formula & space group & theory & formation energy from the elements [eV atom⁻¹] \\
\hline
cubic In2Ba6NF & Fm-3m, No. 225 & ML-r2SCAN+rVV10 & -1.1 \\
orthorhombic AuLa2 & Pnma, No. 62 & ML-r2SCAN+rVV10 & -0.6 \\